Approximate values from a learned model for materials that may not exist.

Compound	Symmetry	Functional	Estimated band gap [eV]
orthorhombic ZrTaSi	Fmmm	ML-r²SCAN	0.0